{"formula": "rhombohedral KDyS2 (potassium dysprosium sulfide)", "sg": "R-3m", "case": "N-for-S substitution", "xc": "ML-r2SCAN+rVV10 with HSE06 band edges", "remark": "further charges may be stable; 4f levels left out", "acceptor ionization energy (0/-) [eV]": 0.83}
{"formula": "Cu2MgSnSe3S", "sg": "Cm", "case": "Co on Sn's site", "xc": "ML-r2SCAN with HSE06 band edges", "remark": "further charges may be stable", "acceptor ionization energy (0/-) [eV]": 0.44}
{"formula": "monoclinic AgInTeSe", "sg": "Cc", "case": "Mg-for-In substitution", "xc": "ML-HSE", "remark": "further charges may be stable", "acceptor ionization energy (0/-) [eV]": 0.02}
{"formula": "Ba2SnO4", "sg": "I4/mmm", "case": "K on Ba's site", "xc": "ML-r2SCAN with HSE06 band edges", "remark": "further charges may be stable", "acceptor ionization energy (0/-) [eV]": 0.88}